Learned estimates of DFT results for possibly hypothetical materials.

We ran ML-r2SCAN+rVV10 on the (021) surface of orthorhombic ordered Mg<sub>0.5</sub>Zn<sub>1.5</sub>O<sub>3</sub> (space group Cmmm, No. 65) and found that its IP is 5.53 eV.
We ran ML-DFT (r2SCAN) on the (012) surface of Au4Hf3O12 (space group Pmmm) and found that its IP is 6.56 eV.
When the (01-12) surface of ZrVO3 (space group R3c) is calculated with ML-DFT (r2SCAN), the IP is 3.15 eV.
We ran ML-DFT (r2SCAN) on the (010) surface of orthorhombic VAg<sub>2</sub>InS<sub>4</sub> (space group Ama2, No. 40) and found that its IP is 5.68 eV.
When the (011) surface of monoclinic C<sub>5</sub>H<sub>5</sub>CdIN<sub>6</sub>O (space group P2<sub>1</sub>/c, No. 14) is calculated with ML-DFT (r2SCAN), the IP is 6.22 eV.
When the (201) surface of Mg4Sn2Se9 (space group Pbam) is calculated with ML-r2SCAN+rVV10, the IP is 5.62 eV.
We ran ML-r2SCAN+U on the (001) surface of orthorhombic WCa<sub>2</sub>O<sub>4</sub> (space group Pbca, No. 61) and found that its IP is 2.52 eV.
When the (10-14) surface of rhombohedral strontium carbonate (SrCO<sub>3</sub>) (space group R-3c, No. 167) is calculated with ML-r2SCAN+rVV10, the IP is 5.67 eV.
When the (20-1) surface of La2CuS4 (space group P21/c) is calculated with ML-DFT (r2SCAN), the IP is 5.09 eV.
We ran ML-r2SCAN+rVV10 on the (101) surface of tetragonal InZn<sub>2</sub>PN<sub>4</sub> (space group I-4, No. 82) and found that its IP is 5.06 eV.
We ran ML-r2SCAN+rVV10 on the (0001) surface of trigonal Pb<sub>3</sub>TeSe<sub>2</sub> (space group P-3m1, No. 164) and found that its IP is 4.75 eV.
When the (10-2) surface of monoclinic Sr<sub>8</sub>Ga<sub>2</sub>Sb<sub>4</sub>PdO<sub>23</sub> (space group P2<sub>1</sub>/c, No. 14) is calculated with ML-DFT (r2SCAN), the IP is 4.98 eV.
When the (010) surface of Mg2HfTiN4 (space group Pc) is calculated with ML-DFT (r2SCAN), the IP is 4.31 eV.
We ran ML-r2SCAN+rVV10 on the (11-20) surface of trigonal BeScAsS (space group P3m1, No. 156) and found that its IP is 5.07 eV.
When the (001) surface of K14Zr7ScB3S27 (space group P21/m) is calculated with ML-r2SCAN+rVV10, the IP is 4.42 eV.
When the (101) surface of RbHfO2F (space group P4/mmm) is calculated with ML-r2SCAN+rVV10, the IP is 5.58 eV.
We ran ML-r2SCAN+rVV10 on the (111) surface of cubic Co<sub>2</sub>ZnSe<sub>4</sub> (space group Fd-3m, No. 227) and found that its IP is 4.84 eV.
We ran ML-DFT (r2SCAN) on the (100) surface of orthorhombic YBO<sub>2</sub>Te (space group Cmc2<sub>1</sub>, No. 36) and found that its IP is 4.73 eV.
When the (11-20) surface of rhombohedral HgK<sub>3</sub>H<sub>3</sub>O<sub>4</sub> (space group R3m, No. 160) is calculated with ML-r2SCAN+rVV10, the IP is 3.98 eV.
When the (103) surface of tetragonal MgSrSi<sub>4</sub>O<sub>10</sub> (space group P4/ncc, No. 130) is calculated with ML-DFT (r2SCAN), the IP is 6.00 eV.
We ran ML-DFT (r2SCAN) on the (021) surface of monoclinic WCu<sub>2</sub>S<sub>7</sub> (space group Cm, No. 8) and found that its IP is 5.40 eV.
When the (110) surface of orthorhombic KBiZn<sub>4</sub>O<sub>10</sub>B<sub>2</sub> (space group Pnma, No. 62) is calculated with ML-DFT (r2SCAN), the IP is 5.42 eV.
When the (0001) surface of rhombohedral C<sub>11</sub>H<sub>9</sub>NO<sub>2</sub> (space group R-3m, No. 166) is calculated with ML-DFT (r2SCAN), the IP is 5.13 eV.
We ran ML-DFT (r2SCAN) on the (001) surface of monoclinic TlSr<sub>3</sub>TeO<sub>6</sub>Cl (space group P2<sub>1</sub>/m, No. 11) and found that its IP is 5.47 eV.